Properties predicted by machine learning for materials that may not exist

With ML-r²SCAN+U, we obtain for CuNi3V2O8(OH)2 in Cc, no. 9 a vibrational Helmholtz free energy at 50 K of 98.2 meV per atom. With ML-r2SCAN meta-GGA, we obtain for ZnAuF5 in P-1 a vibrational Helmholtz free energy at 50 K of 48.7 meV per atom. With ML-r²SCAN+U, we obtain for V2O4Cl in Cc a vibrational Helmholtz free energy at 50 K of 69.7 meV per atom. Calculations on KBaNb2O6F in Immm, no. 71 with ML-r2SCAN meta-GGA yield a vibrational Helmholtz free energy at 50 K of 57.7 meV per atom. Calculations on Y3MgO in Pm-3m, no. 221 with ML-r2SCAN meta-GGA yield a vibrational Helmholtz free energy at 50 K of 34.4 meV per atom. Calculations on CaLa2O4 in Pnma with ML-r²SCAN+U yield a vibrational Helmholtz free energy at 50 K of 46.4 meV per atom. With ML-r2SCAN meta-GGA, we obtain for Ca6Pb2NH in Fm-3m a vibrational Helmholtz free energy at 50 K of 41.0 meV per atom. Calculations on SrFeF5 in C2/c, no. 15 with ML-r²SCAN+U yield a vibrational Helmholtz free energy at 50 K of 46.2 meV per atom. With ML-r2SCAN meta-GGA, we obtain for ScBe2NiSn in Cmmm, no. 65 a vibrational Helmholtz free energy at 50 K of 51.8 meV per atom. Calculations on Na2HfSi2O7 in P-1, no. 2 with ML-r2SCAN meta-GGA yield a vibrational Helmholtz free energy at 50 K of 79.8 meV per atom. With ML-r2SCAN meta-GGA, we obtain for KGdCuO3 in C2/m, no. 12 a vibrational Helmholtz free energy at 50 K of 50.1 meV per atom. With ML-r2SCAN meta-GGA, we obtain for MnAl12 in Im-3, no. 204 a vibrational Helmholtz free energy at 50 K of 45.1 meV per atom.